Surrogate-model predictions

ML-estimated hybrid DFT (HSE06) run on alpha-aluminum(III) oxide (space group R3̄c), (Fᵢ–Cuᵢ) defect complex finished: binding energy E_b for Cuᵢ⁺² + Fᵢ⁰ ⇌ (Cuᵢ-Fᵢ)⁺² (positive if bound) = 0.78 eV